A fitted model's guesses for known or invented materials (not calculations):

ML-HSE06 + SOC gives the junction between AlAs0.625P0.375 and In0.3125Ga0.6875P grown on InP(001) (remark: this method failed a lab check) a conduction-band edge of In0.3125Ga0.6875P above that of AlAs0.625P0.375 of 0.09 eV.

ML-HSE06 + SOC gives the junction between Al0.75Ga0.25P0.625Sb0.375 and AlAs0.3125P0.6875 grown on GaAs(001) (remark: this method failed a lab check) a conduction-band edge of AlAs0.3125P0.6875 above that of Al0.75Ga0.25P0.625Sb0.375 of -0.33 eV.

ML-HSE06 + SOC predicts that the junction between GaAs0.6875P0.3125 and Ge grown on GaAs(001) (remark: this method failed a lab check) has a conduction-band edge of Ge above that of GaAs0.6875P0.3125 of -0.17 eV.

ML-HSE06 + SOC predicts that the junction between In0.5Ga0.5As and AlAs grown on InP(001) (remark: this method failed a lab check) has a conduction-band edge of AlAs above that of In0.5Ga0.5As of 0.59 eV.

ML-HSE06 + SOC gives the junction between AlAs0.3125P0.6875 and In0.375Ga0.625As0.5625P0.4375 grown on GaAs(001) (remark: this method failed a lab check) a conduction-band edge of In0.375Ga0.625As0.5625P0.4375 above that of AlAs0.3125P0.6875 of 0.12 eV.

ML-HSE06 + SOC gives the junction between In0.4375Al0.5625As and In0.1875Al0.75Ga0.0625P grown on GaAs(110) (remark: this method failed a lab check) a conduction-band edge of In0.1875Al0.75Ga0.0625P above that of In0.4375Al0.5625As of -0.04 eV.

ML-HSE06 + SOC gives the junction between AlAs0.6875Sb0.3125 and Al0.5625Ga0.4375As0.375Sb0.625 grown on InAs0.75Sb0.25(001) (remark: this method failed a lab check) a conduction-band edge of Al0.5625Ga0.4375As0.375Sb0.625 above that of AlAs0.6875Sb0.3125 of 0.18 eV.

ML-HSE06 + SOC predicts that Al0.375Ga0.625P/Al0.75Ga0.25As0.6875P0.3125 on GaAs(001) (remark: this method failed a lab check) has a conduction-band edge of Al0.75Ga0.25As0.6875P0.3125 above that of Al0.375Ga0.625P of 0.15 eV.